Crystal; Theory; Remark; W_sep [J m⁻²]
PrPt2 (100) deposited on Cu2ZnSnSe4 (001); ML-r2SCAN+rVV10; this method failed a lab check; 2.52